Estimated by a model fitted to DFT

| Compound | Symmetry | Case | Theory | Result |
|---|---|---|---|---|
| bulk 2H-WSe2 | - | complex of a single P atom replacing Se and B substituting for W at nearest-neighbour separation | ML-predicted HSE06 | energy lowering upon pairing, B_W(-1) + P_Se(-1) → B_W–P_Se(-2) -0.28 eV |
| hafnon, HfSiO4 | - | Zn substituting for Hf directly beside substitutional W on the Hf site | ML-estimated HSE06 | stabilization energy of the pair in W_Hf(+2) + Zn_Hf(-1) → W_Hf–Zn_Hf(+1) 0.81 eV |
| bixbyite In2O3 | Ia-3 | Ta substituting for In immediately neighbouring F occupying one O site | ML-estimated HSE06 | pair binding energy (F_O(+1) + Ta_In(+2) → F_O–Ta_In(+3)) -0.84 eV |
| wurtzite ZnO | P63mc | complex of Sr on the Zn site and an extra, interstitial Cl atom | estimated HSE06 | complex binding energy for total charge +1 0.19 eV |